crystal, space group, case, theory, energy of formation [eV]
CsNH2, "P1, no. 1", "neutral missing nitrogen atom (v_N), in the nitrogen-rich limit", ML-r2SCAN, 1.19
Ce2N2Te, P-3m1, "neutral N vacancy, N-rich", ML-r2SCAN, 1.89
SrZnBeN2, "Fmmm, no. 69", "neutral missing nitrogen atom (v_N), in the nitrogen-rich limit", ML-r2SCAN, 2.68
K2Hg2ThO4, "C2/m, no. 12", "neutral missing oxygen atom (v_O), in the oxygen-rich limit", ML-r2SCAN, 3.02
Sc7SiSe5, "Cmcm, no. 63", "neutral missing selenium atom (v_Se), in the selenium-rich limit", ML-r2SCAN, 4.19
Ta2InTe2S2, Fmmm, "neutral S vacancy, S-rich", ML-r2SCAN, 3.42
AlSiSe, "C2/m, no. 12", "neutral missing selenium atom (v_Se), in the selenium-rich limit", ML-r2SCAN+rVV10, 3.70
BaVSe4, "P-1, no. 2", "neutral missing vanadium atom (Va_V), in the vanadium-rich limit", ML-r2SCAN+rVV10, 3.96
KSrB3O6, "C222_1, no. 20", "neutral missing oxygen atom (v_O), in the oxygen-rich limit", ML-r2SCAN, 6.04
Mo3SiN, "Cmcm, no. 63", "neutral missing nitrogen atom (v_N), in the nitrogen-rich limit", ML-r2SCAN, 1.01
ordered Rb0.5K0.5AsS2, "C2, no. 5", "neutral missing sulfur atom (v_S), in the sulfur-rich limit", ML-r2SCAN, 1.04
zircon-type LuAsO4, -, "neutral missing oxygen atom (v_O), in the oxygen-rich limit", ML-HSE06, 2.94
Sc2(SeO3)(SeO4)(CO3), P21/c, "neutral O vacancy, O-rich", ML-r2SCAN+rVV10, 2.32
Hf5TiC6, "C2/m, no. 12", "neutral missing carbon atom (v_C), in the carbon-rich limit", ML-r2SCAN, 1.01
BiFe2SbO8, "Imm2, no. 44", "neutral missing oxygen atom (v_O), in the oxygen-rich limit", ML-r2SCAN, 1.21
Zr2GeO6, "C2/c, no. 15", "neutral missing germanium atom (v_Ge), in the germanium-rich limit", ML-r2SCAN+rVV10, 9.19